ML estimates for possibly hypothetical materials (not simulated directly)

According to ML-r2SCAN, Bi$_3$N$_2$Pd$_{40}$Se$_{10}$ in P4/n has an unscreened plasma frequency of 2.15 eV.